Surrogate-model predictions

TiSi2 (111) [Fddd]/LaOCl (001) interface / ML-r2SCAN+rVV10 (remark: this method failed a lab check: work of separation) / work of separation 0.27 J/m2
LaPb3 (111)/BeSe (111)A interface / ML-r2SCAN+rVV10 (remark: this method failed a lab check: work of separation) / work of separation 0.96 J/m2
Mo2GaC (0001)/PtSi (101) interface / ML-r2SCAN+rVV10 / work of separation 4.32 J/m2
PrScO3 (100)/cubic CdS (110) interface / ML-r2SCAN+rVV10 / work of separation 1.12 J/m2
NbP (101)/NbPd3 (101) interface / ML-r2SCAN+rVV10 / work of separation 4.25 J/m2
Fm-3m LaP(100) on F-43m TiPtSn(100) / ML-r2SCAN+rVV10 / work of separation 2.13 J/m2
cubic CdSe (111)A/BaMg2As2 (0001) interface / ML-r2SCAN+rVV10 / work of separation 0.91 J/m2
Ti5Al2C3 (0001)/PbSe (100) interface / ML-r2SCAN+rVV10 (remark: this method failed a lab check: work of separation) / work of separation 2.99 J/m2
Si (110)/KMgF3 (110) interface / ML-r2SCAN+rVV10 / work of separation 0.88 J/m2
hexagonal Co (10-11)/Sr4P2O (101) interface / ML-r2SCAN+rVV10 (remark: this method failed a lab check: work of separation) / work of separation 1.84 J/m2
SnO2 (101)/MgCN2 (01-12) interface / ML-r2SCAN+rVV10 / work of separation 0.72 J/m2
film of Rh (111) on Mo2N (100) (anti-anatase type) / ML-r2SCAN+rVV10 (remark: this method has passed no lab check, and failed one on pairs that react) / work of separation 4.19 J/m2
ferroelectric orthorhombic HfO2 (210)/ZrS3 (001) interface / ML-r2SCAN+rVV10 / work of separation 0.41 J/m2
Fm-3m Cu(111) on P-3m1 SrMg2Bi2(10-11) / ML-r2SCAN+rVV10 (remark: this method failed a lab check: work of separation) / work of separation 1.32 J/m2
BaO (100)/ScPdSb (100) interface / ML-r2SCAN+rVV10 / work of separation 0.92 J/m2
Fm-3m ThN(100) on Pnma IrGe(011) / ML-r2SCAN+rVV10 / work of separation 2.77 J/m2
P3121 IrGe4(10-10) on P-3m1 CaI2(0001) / ML-r2SCAN+rVV10 (remark: this method failed a lab check: work of separation) / work of separation 0.29 J/m2
P4/mmm MnGa(001) on Fm-3m HfC(100) / ML-r2SCAN+rVV10 / work of separation 2.75 J/m2
Pd3B (001)/Pt (111) interface / ML-r2SCAN+rVV10 / work of separation 3.6 J/m2
V2GaC (0001)/VH2 (110) interface / ML-r2SCAN+rVV10 / work of separation 4.01 J/m2
P-6m2 LiPd(10-10) on P63/mmc NbSe2(0001) / ML-r2SCAN+rVV10 / work of separation 1.81 J/m2
P4/mmm NbIr(110) on Pm-3m SrZrO3(110) / ML-r2SCAN+rVV10 (remark: this method failed a lab check: work of separation) / work of separation 2.23 J/m2
I41/amd YSi2(001) on Fm-3m Co2MnGe(110) / ML-r2SCAN+rVV10 / work of separation 3.34 J/m2
LiTl (111)/RbH (100) interface / ML-r2SCAN+rVV10 (remark: this method failed a lab check: work of separation) / work of separation 0.64 J/m2
film of CoAl (110) on Y2Si2O7 (111) (thortveitite type) / ML-r2SCAN+rVV10 (remark: this method failed a lab check: a work of adhesion's change between two substrates) / work of separation 0.99 J/m2
BaCO3 (100)/InF3 (0001) interface / ML-r2SCAN+rVV10 / work of separation 0.7 J/m2
Cmcm YGe3(010) on P63/mmc Ti2AlC(0001) / ML-r2SCAN+rVV10 / work of separation 4.09 J/m2
TiSb2 (101)/K2S (110) interface / ML-r2SCAN+rVV10 (remark: this method failed a lab check: work of separation) / work of separation 0.76 J/m2
Cmcm ZrSi2(010) on C2/c GdNbO4(010) / ML-r2SCAN+rVV10 (remark: this method failed a lab check: work of separation) / work of separation 1.99 J/m2
Ti5Se4 (110)/ScSe (100) interface / ML-r2SCAN+rVV10 / work of separation 0.63 J/m2
Fm-3m NiO(100) on Pbcn Rh2S3(010) / ML-r2SCAN+rVV10 / work of separation 1.02 J/m2
Ta2B (101)/YScO3 (001) interface / ML-r2SCAN+rVV10 (remark: this method failed a lab check: work of separation) / work of separation 2.48 J/m2